Q: What does ML-r2SCAN with HSE06 band edges give for antisite Sb on the S sublattice in rhombohedral LiSbS2 (R-3) (remark: further charges may be stable)?
A: The (0/-1) CTL above the VBM is 1.0 eV.

Q: What does ML-HSE06 hybrid DFT give for substitutional Co on the Fe site in monoclinic ReFe15P64 (C2) (remark: further charges may be stable)?
A: The (0/-1) CTL above the VBM is 0.6 eV.

Q: What does ML-r2SCAN with HSE06 band edges give for the H vacancy in α-potassium aluminium hydride (remark: further charges may be stable)?
A: The (0/-1) CTL above the VBM is 4.9 eV.

Task: estimate the ML-r2SCAN with HSE06 band edges result for substitutional Li on the Sr site in rhombohedral Sr7Zr(BO3)6 (R-3) (remark: further charges may be stable).
Answer: (0/-1) CTL above the VBM 1.7 eV

Task: estimate the ML-r2SCAN with HSE06 band edges result for C on O's site in Ca2(Se2O5)(SeO3) (P-1) (remark: further charges may be stable).
Answer: (0/-1) CTL above the VBM 3.3 eV

Q: What does ML-r2SCAN with HSE06 band edges give for substitutional Se on the P site in trigonal AlSiP (P3m1) (remark: further charges may be stable)?
A: The (0/-1) CTL above the VBM is 1.9 eV.

Task: estimate the ML-HSE06 hybrid DFT result for a Ti self-interstitial in orthorhombic strontium orthotitanate (Pnma) (remark: further charges may be stable).
Answer: (0/-1) CTL above the VBM 5.3 eV

Task: estimate the ML-r2SCAN with HSE06 band edges result for the Tl vacancy in tetragonal TlCuZn14S16 (I-42m) (remark: further charges may be stable).
Answer: (0/-1) CTL above the VBM 0.6 eV